melt-quenched amorphous Y₀.₇₆Si₀.₁₈Ta₀.₀₆O₁.₆₅ by ML-r2SCAN+rVV10 (remark: a learned potential made the glass) => E 108 GPa
ordered AlSb₀.₅As₀.₅ (space group P-4m2, #115), vacancy-mediated Al self-diffusion, ion charge: 3, path: the easiest by ML-r2SCAN+rVV10 on a learned potential's paths => E_m 1.36 eV
NbMoTe₄ (niobium molybdenum telluride) (space group P-6m2, #187) by ML-r2SCAN+rVV10 => rigidity modulus 23.9 GPa
W2Mn21C6 (space group P1) by ML-r2SCAN meta-GGA => ΔE_f 0.04 eV per atom
melt-quenched amorphous Ga₀.₅₆Al₀.₄₄O₁.₅ by ML-r2SCAN with HSE06's shift (remark: a learned potential made the glass; this method failed a lab check) => predicted optical band gap (Tauc) 3.93 eV
C₁₁H₁₃N₃O₉Zn (space group P-1, #2) by ML-r2SCAN+rVV10 => electron effective mass m* 6.2 m_0
melt-quenched amorphous Sn₀.₆₁Zn₀.₂₃Ga₀.₁₆O₁.₆₉ by ML-r2SCAN+rVV10 (remark: a learned potential made the glass) => E 123 GPa
SiP (silicon phosphide) (space group R-3c, #167), temperature: 300 by ML-r2SCAN+rVV10 => r2SCAN-BTE orientationally averaged lattice thermal conductivity at 300 K in the isotopically pure limit 79 W m⁻¹ K⁻¹
La₃S₄ on AlGaN₂(000-1) by ML-r2SCAN with HSE06 band edges (remark: this method failed a lab check) => n-SBH 2.05 eV
MgHg3Se4 (space group P-43m), F on Se's site, in the growth that favours it most by ML-r2SCAN+rVV10 with HSE06 band edges (remark: further charges may be stable) => ΔH_f (E_F = E_VBM + E_g/2) 1.26 eV
Ba₃ZnNi₄(SO₄)₈ (space group C2/m, #12) by ML-r2SCAN+U => bulk modulus 61 GPa
Nb-Mo-Al compound Nb₅Mo₄Al (space group P4/mmm, #123), (001) surface by an ML model of the study of adsorption in HSE06 (starting from r2SCAN's structures) => CO adsorption energy (HSE06) -2.79 eV
a-Hf₀.₆P₀.₄O₂.₂/4H-SiC gate stack by ML-r2SCAN with hybrid band edges (remark: a learned potential made the glass; this method failed a lab check) => conduction band offset (CBO, Hf₀.₆P₀.₄O₂.₂ minus 4H-SiC) 2.17 eV
ordered Sr₀.₅Ca₀.₅Si (space group Amm2, #38) by ML-r2SCAN meta-GGA => plasma energy 2.46 eV
LaSbTe₃ (space group R3m, #160) by ML-HSE06 hybrid DFT => electronic dielectric constant 15.8
melt-quenched amorphous Mg₀.₅₃B₀.₄₇ (2.283 g/cm3) by ML-r2SCAN+rVV10 (remark: a learned potential made the glass) => ΔE_form 0.17 eV per atom
film of α-Al(111) on cubic sodium bromide (100) by ML-r2SCAN+rVV10 (remark: this method failed a lab check) => work of separation W_sep 0.27 J m-2
melt-quenched amorphous In₀.₅₅Ga₀.₂₈W₀.₁₇O₁.₇₅₅ by ML-r2SCAN+rVV10 (remark: a learned potential made the glass) => density 6.51 g cm⁻³
CuTa2F7 (space group C2/c) by ML-r2SCAN+U+rVV10 => bulk modulus 44.8 GPa
film of tetragonal InGaP₂(001) [zincblende (100)] on rock-salt potassium fluoride (100) by ML-r2SCAN+rVV10 (remark: this method failed a lab check) => work of separation W_sep 0.49 J m-2
Te (tellurium) (space group P3₁21, #152), substitutional F (F_Te) by ML-HSE06 hybrid DFT (remark: further charges may be stable) => transition level ε(+/0) measured from the VBM 0.20 eV
NiMoS₃ (nickel molybdenum sulfide) (space group P2₁/m, #11), (10-1) surface by ML-RPBE => N adsorption energy (RPBE) 1.70 eV
Lu₂TiHgO₆ (lutetium titanium mercury oxide) (space group P2₁/c, #14) by ML-HSE06 hybrid DFT (remark: without LO-TO splitting) => maximum zone-center phonon frequency (no LO-TO splitting) 707 cm-1
amorphous As25Si13Se62 by ML-r2SCAN+D3 (remark: a learned potential made the glass) => energy of formation per atom -0.17 eV per atom